Te8Pd5Pt3 (Pna21), (110) surface / ML-RPBE / energy of hydrogen adsorption with the revised Perdew–Burke–Ernzerhof (RPBE) functional: -0.03 eV
amorphous Si0.43Al0.4Sc0.13Ta0.04O1.068N0.458 / ML-r2SCAN (remark: a learned potential made the glass) / formation energy: -2.47 eV atom⁻¹